Estimates only: a machine-learned model predicted what each named method would give, and no value below is a calculation or measurement. Some random noise has been added.

ML-predicted HSE06 predicts the defect-defect binding energy for a defect pair in SiGe, ordered as zinc blende (the real alloy is random) with Na occupying one Ge site next to W substituting for Ge (remark: all defects neutral) to be 0.9 eV.
For a system consisting of Si (Fd-3m) containing the H_i defect attached to a vacancy decorated with three Be on adjacent substitutional sites (remark: all defects neutral), the ML-predicted HSE06 incremental interstitial binding energy is 2.96 eV.
Based on ML-predicted HSE06, the pair binding strength (energy by which the neutral pair lies below its separate neutral constituents) for the S interstitial immediately neighbouring the As_Ge substitutional defect in SiGe, ordered as zinc blende (the real alloy is random) is estimated at 0.6 eV.
Evaluating the binding energy (energy released when two neutral defects form a neutral pair) for Ge (Fd-3m) with C at an interstitial site sitting right next to Co at an interstitial site with ML-predicted HSE06 gives 1.61 eV.
In ML-predicted HSE06, the vacancy-dopant cluster binding energy (amount by which the neutral cluster lies below all its isolated neutral parts) associated with a vacant site bordered by one N and two Bi in substitutional positions in Ge (Fd-3m) is 4.9 eV.
We consider a single Ge vacancy and the Br_Ge substitutional defect in adjacent positions in the SiGe (F-43m) lattice, for which the ML-predicted HSE06 binding energy (separated minus paired, all defects neutral) is 2.8 eV.
With the ML-predicted HSE06 functional, the neutral-state binding energy for a defect pair in Ge with a single F interstitial next to the C_i defect works out to 1.7 eV.
According to ML-predicted HSE06, the binding energy of the added interstitial for Hf at an interstitial site added to a vacancy decorated with two Sb on adjacent substitutional sites in silicon (remark: all defects neutral) equals 2.5 eV.
The entry for the 1NN complex of substitutional Si on the Ge site with an interstitial vanadium atom in Ge (Fd-3m) (remark: all defects neutral) records the ML-predicted HSE06 pairwise binding energy as 0.3 eV.
At the ML-predicted HSE06 level, the binding energy (energy released when two neutral defects form a neutral pair) for Ge (Fd-3m) with one W atom in an interstitial position sitting right next to one Pt atom in an interstitial position is about 1.0 eV.
